Approximate values: calculated results with some random noise added.

What does approximate r²SCAN+rVV10 with HSE06 band edges give for the hole injection barrier of SrSn(001) [Cmcm] on Ba$_2$PbO$_4$(112) [I4/mmm] (remark: this method failed a lab check: a barrier's change between two metals on one substrate)? about 2.94 eV.
Approximate r²SCAN with HSE06 band edges | a C$_{49}$-TiSi$_2$/CdSe(000$\bar{1}$) Schottky contact (remark: this method failed a lab check: a barrier's change between two contacts on one III–V crystal; this method failed a lab check: a barrier's change between two nitrides or other such compounds on Si or Ge) | hole injection barrier | about 1.3 eV
Applied to Rh(111) [Fm$\bar{3}$m] on SrIn$_2$P$_2$(0001) [P6$_3$/mmc] (remark: this method failed a lab check: a barrier's change between two metals on one substrate), approximate r²SCAN+rVV10 with HSE06 band edges gives the hole injection barrier as -0.50 eV.
If approximate r²SCAN with HSE06 band edges is used for a Ta$_2$Si/Si(100) Schottky contact, with Mg segregated at the interface (remark: this method failed its lab check), the resulting hole injection barrier is about 0.56 eV.
For the hole injection barrier for monolayer SnSe2 on Ru(10-11) (remark: the sheet didn't stay whole; this method failed a lab check: a barrier's change between two contacts, against spectra), the approximate r²SCAN+rVV10 with HSE06 band edges value is about 0.93 eV.
